Machine-learning estimates for materials that may not exist (not first-principles results).

ML-RPBE run on tetragonal Pr₄As₂S(103) (space group I4/mmm) finished: Ead of N using RPBE = -1.8 eV
ML-r2SCAN meta-GGA run on trigonal PtRh₂B₃(112̄0) (space group P3̄m1) finished: DFT-r2SCAN adsorption energy of atomic carbon = 2.7 eV
ML-RPBE run on tetragonal FeCuNb(111) (space group P4/nmm) finished: Ead of S using RPBE = -2.6 eV
an ML model of the study of adsorption in HSE06+D4 (starting from r²SCAN's structures) run on cubic Rh₄In₅AlZr₃(100) (space group Pm3̄m) finished: adsorption energy E_ads of OH calculated using HSE06 with the D4 dispersion correction = -1.6 eV
ML-RPBE run on orthorhombic Nb₂Ta₂CrCsO₁₂(100) (space group Cmm2) finished: Ead of H using RPBE = -0.5 eV
ML-r2SCAN meta-GGA run on Sc2PtAs (space group I-4), (110) surface finished: DFT-r2SCAN adsorption energy of atomic fluorine = -2.5 eV
ML-r2SCAN meta-GGA run on Cu7CaBi (space group P3m1), (0001) surface finished: DFT-r2SCAN adsorption energy of atomic hydrogen = -0.4 eV
an ML model of the study of adsorption in HSE06 (starting from r²SCAN's structures) run on monoclinic NbVO₄(201̄) (space group P2₁/c) finished: adsorption energy E_ads of CO calculated with the HSE06 hybrid functional = -0.3 eV